Approximate values from a learned model for possibly hypothetical materials (not calculations)

compound	symmetry	method	estimated band-gap energy [eV]
MnPdAl	Amm2, orthorhombic	ML-r²SCAN	0.00